monoclinic TlKCs2I4 in P2/m, No. 10 by ML-HSE → bandgap calculated with spin–orbit coupling (SOC) 3.82 eV
monoclinic ThAg2Se3 in P2_1/m, No. 11 by ML-HSE → bandgap calculated with spin–orbit coupling (SOC) 1.83 eV